Predictions of a model fitted to DFT:

Crystal  Space group  System  Functional  ΔH_sol (elemental solute reference) [eV]
Bi  Fd-3m  dilute Pt solute  ML-r²SCAN  0.58